Estimates, from a fitted model

For each compound: ML-estimated volume per atom [Å³]; ML-estimated highest phonon frequency [THz]; ML-estimated enthalpy of formation [eV/atom]; ML-estimated thermal conductivity [W/(m K)]; ML-estimated T_m [kelvins]
As1 Cs2 K1 O4 | 21 24.5 -1.98 0.90 1201
Ga9 Ni3 Yb2 | 16.1 8.09 -0.52 21.7 1095
Ag1 Ce1 Cl2 O3 | 18.7 24.4 -1.92 1.20 859
Ca1 F3 K1 | 16.8 11.3 -3.74 4.44 1409
B3 Cd4 La1 O10 | 12.3 38.2 -2.28 2.14 1524
As1 Ge2 H8 N1 O3 (P2$_{1}$) | 11.3 74.8 -0.64 1.47 517
Cu1 Ga3 Y1 | 17.7 7.45 -0.51 33.3 1150
RbMgH3 | 14.4 33.7 -0.35 4.85 877
C3 O1 Y8 | 22 14.1 -0.89 5.8 1956
SbH$_{9}$C$_{2}$S$_{3}$N$_{2}$O$_{2}$ | 12.0 95.8 -0.37 1.04 461
CeGeO3 | 14.1 21.0 -2.93 3.61 1896
Cu$_{3}$Sb$_{0.97}$Sn$_{0.03}$Se$_{4}$ | 23 6.53 -0.23 2.84 895
C5 Cl5 Co2 S1 | 21 45.2 -0.25 2.77 594
B1 Cs1 Fe1 O11 V3 | 14.6 35.4 -2.34 2.34 1204
Al1 As3 Ca3 | 25 10.5 -1.17 1.94 1648
Hf1 K1 Rb1 Te3 | 38 5.95 -1.15 0.66 1181
F6 K1 Tl1 Zn1 (Fd$\bar{3}$m) | 15.3 16.2 -2.42 1.75 971
C10H10F6IN2As | 12.3 94.9 -0.54 1.77 444
Ba3Bi2Te6 (Cmcm) | 38 3.99 -1.14 0.66 1255
H6 La3 O14 Sr3 | 12.5 76.7 -2.34 1.98 1224
K1 Rb1 Se1 | 38 3.78 -1.32 1.52 1033
Rb$_{2}$SnI$_{0.32}$Cl$_{5.68}$ | 30 9.50 -1.70 0.71 775
CoPbF6 | 14.0 16.3 -2.13 2.02 858
Br4 Na1 O2 Re1 | 27 24.3 -1.06 1.00 466